ML estimates for real and hypothetical materials (not simulated directly):

| formula | symmetry | theory | result |
|---|---|---|---|
| HfNi6Ga6 | No. 71 | ML-r²SCAN | Drude plasma energy ħΩ_p 3.41 eV |
| Zr9Al4O3 | No. 194 | ML-r²SCAN | Drude plasma energy ħΩ_p 1.91 eV |
| ScMn7Fe5 | No. 8 | ML-r²SCAN | Drude plasma energy ħΩ_p 1.74 eV |
| Ti6RhZn5 | No. 71 | ML-r²SCAN | Drude plasma energy ħΩ_p 2.00 eV |
| Sc4SnC2Al | No. 123 | ML-r²SCAN | Drude plasma energy ħΩ_p 4.01 eV |
| Eu4ZnGa3 | Pmm2 | ML-r²SCAN | ħω_p (r²SCAN) 2.26 eV |
| PrAl9Fe14Ge12Pd | No. 156 | ML-r²SCAN | Drude plasma energy ħΩ_p 1.81 eV |
| Ca2Fe3Ir2B4 | No. 69 | ML-r²SCAN | Drude plasma energy ħΩ_p 2.12 eV |
| Ba6Sr3Pt | No. 63 | ML-r²SCAN | Drude plasma energy ħΩ_p 1.40 eV |
| Sr6Y9Ti5Al40 | C2/m | ML-r²SCAN | Drude plasma energy ħΩ_p 2.00 eV |
| LaY3Ge4Ir4 | P-3m1 | ML-r²SCAN | Drude plasma energy ħΩ_p 3.95 eV |
| HfBi2IrPd12 | No. 26 | ML-r²SCAN | Drude plasma energy ħΩ_p 2.59 eV |
| Ba2Al3Ni12Pd4 | No. 65 | ML-r²SCAN | Drude plasma energy ħΩ_p 2.91 eV |
| MnNiPdAl | No. 8 | ML-r²SCAN | Drude plasma energy ħΩ_p 5.92 eV |
| Sr8Mg4Al16Zn3Ga9 | C2/c | ML-r²SCAN | Drude plasma energy ħΩ_p 2.86 eV |
| Mg4Pt15Pd | P4/mmm | ML-r²SCAN | Drude plasma energy ħΩ_p 4.91 eV |